Estimates for ideal, clean interfaces

Calculations on Pm-3m TmTl(111) on P-3m1 Ni2In3(0001) with estimated r2SCAN+rVV10 yield a work of separation of 2.2 J/m².
Calculations on orthorhombic Cu3Sn (001) on an orthorhombic platinum silicide (011) substrate with estimated r2SCAN+rVV10 yield a work of separation of 1.9 J/m².
With estimated r2SCAN+rVV10, we obtain for orthorhombic LaRh (111) on a fcc nickel (100) substrate a work of separation of 3.2 J/m².
Calculations on C15 YRh2 (110) on a cubic LaNi2 (100) substrate with estimated r2SCAN+rVV10 yield a work of separation of 3.2 J/m².